Learned estimates of DFT results for possibly hypothetical materials (not simulated directly).

Calculations on Va_V in V2O5 (C2/c) with ML-HSE (remark: further charges may be stable) yield a transition level above valence band (0/-1) of 1.39 eV. With ML-r2SCAN with HSE06 band edges, we obtain for Vac_Ag in Ag2CdSnSe2S2 (Fmm2) (remark: further charges may be stable) a transition level above valence band (0/-1) of 0.04 eV. Calculations on N_S in MgS (F-43m) with ML-r2SCAN with HSE06 band edges (remark: further charges may be stable) yield a transition level above valence band (0/-1) of 1.43 eV. With ML-r2SCAN with HSE06 band edges, we obtain for N_i in Hf2N2S (P-3m1) (remark: further charges may be stable) a transition level above valence band (0/-1) of 0.43 eV. Calculations on N_S in CaAgScS3 (P21/m) with ML-HSE (remark: further charges may be stable) yield a transition level above valence band (0/-1) of 0.00 eV. With ML-DD-RSH-CAM, we obtain for Cl_Be in Be2ZnTe2Se (Cmc21) (remark: further charges may be stable) a transition level above valence band (0/-1) of 0.96 eV. Calculations on Vac_Al in AgHg2AlSe4 (I-4) with ML-r2SCAN+rVV10 with HSE06 band edges (remark: further charges may be stable) yield a transition level above valence band (0/-1) of 0.48 eV. Calculations on I on O's site in BaGeO3 (C2/c) with ML-r2SCAN with HSE06 band edges (remark: further charges may be stable) yield a transition level above valence band (0/-1) of 3.59 eV. With ML-DD-RSH-CAM, we obtain for Si_V in BaAg2MgV2O8 (P-3) (remark: further charges may be stable) a transition level above valence band (0/-1) of 1.65 eV. Calculations on N on S's site in Sb2AsS2 (C2/m) with ML-r2SCAN+rVV10 with HSE06 band edges (remark: further charges may be stable) yield a transition level above valence band (0/-1) of 0.00 eV. With ML-HSE, we obtain for a Zn substitutional on Cs in Cs<sub>4</sub>BiSb<sub>3</sub> (P-1, #2) (remark: further charges may be stable) a transition level above valence band (0/-1) of 0.62 eV. With ML-DD-RSH-CAM, we obtain for Li_Zn in ordered ZnTe0.5Se0.5 (R3m) (remark: further charges may be stable) a transition level above valence band (0/-1) of 0.04 eV. Calculations on Ni_Mg in ordered Mg0.75Hg0.25Te (P-43m) with ML-r2SCAN+rVV10 with HSE06 band edges (remark: further charges may be stable) yield a transition level above valence band (0/-1) of 1.53 eV. With ML-HSE, we obtain for C_O in MgGeO3 (C2/c) (remark: further charges may be stable) a transition level above valence band (0/-1) of 3.13 eV. Calculations on C_O in SrGa2Ge2O8 (P21/c) with ML-DD-RSH-CAM (remark: further charges may be stable) yield a transition level above valence band (0/-1) of 6.05 eV. With ML-HSE, we obtain for Na on Ba's site in BaSO4 (Pnma) (remark: further charges may be stable) a transition level above valence band (0/-1) of 0.61 eV.